Machine-learning estimates, not calculations

| Compound | Symmetry | System | Theory | Remark | Result |
|---|---|---|---|---|---|
| diamond | - | As on C's site next to interstitial Na | surrogate HSE06 | shallow levels aren't counted | transition level above valence band (0/-1) 5.01 eV |
| hexagonal La2O3 | - | nearest-neighbour configuration of Ti on the La sublattice and Sr substituting for La | ML-predicted HSE06 | - | charge-neutral pair binding energy 3.63 eV |
| 4H-SiC | - | B_C substitutional defect directly beside the O-on-Si substitution | ML-HSE06 | - | binding energy (positive if they attract) (Fermi level at mid-gap) 1.91 eV |
| bixbyite In2O3 | - | Mo_In-Cr_i complex | surrogate HSE06 | shallow levels aren't counted | energy of the +6/+5 transition above the valence band top 0.61 eV |
| Ge-I | - | substitutional Te on the Ge sublattice next to an O interstitial | ML-HSE06 | - | neutral binding energy 0.11 eV |
| wurtzite GaN | P63mc | extra, interstitial carbon atom next to a potassium atom at an interstitial site | ML-estimated HSE06 | - | energy gain upon C_i(+1) + K_i(+1) → C_i–K_i(+2) -0.08 eV |
| cubic GaAs | - | extra As atom between lattice sites directly beside interstitial Co | ML-HSE06 | shallow levels aren't counted | transition level below conduction band (+2/+1) 1.03 eV |
| monoclinic HfO2 | - | Ba_Hf-Se_O pair | ML-predicted HSE06 | - | binding energy for Ba_Hf(-2) + Se_O(+2) → Ba_Hf–Se_O(0) 2.14 eV |
| monoclinic ZrO2 | P21/c | first-neighbour pair formed by substitutional C on the Zr site and a single H interstitial | estimated HSE06 | shallow levels aren't counted | distance of the -1/-3 level below the conduction band 0.65 eV |
| zinc-blende BAs | - | Hf_B + V_B complex, q = 0 | estimated r2SCAN | - | migration barrier 3.93 eV |
| alpha-quartz SiO2 | P3221 | F on the O site next to interstitial K | ML-predicted HSE06 | - | binding energy (positive if they attract) (Fermi level at mid-gap) -0.8 eV |
| β-Ga2O3 | - | arsenic replacing a gallium atom next to a fluorine interstitial | surrogate HSE06 | - | binding energy (positive if they attract) (Fermi level at the host's own trapped hole's level) -0.37 eV |
| wurtzite AlN | P63mc | In on Al's site next to a vacancy of N | ML-HSE06 | - | binding energy of the complex formed via In_Al(0) + v_N(-2) → In_Al–v_N(-2) 1.68 eV |
| quartz-type GeO2 | - | Y at a Ge site paired with a Cu atom at an interstitial site | surrogate HSE06 | shallow levels aren't counted | thermodynamic 0/-2 level above the valence band 5.19 eV |
| anatase TiO2 | I41/amd | O vacancy adjacent to one Li atom in an interstitial position | estimated HSE06 | - | neutral binding energy -0.13 eV |
| GaP | F-43m | Y migration by the vacancy mechanism, zinc-blende, on Ga's site, paired with a vacancy of Ga, charge -3 | surrogate HSE06 | - | rate-limiting migration barrier 2.4 eV |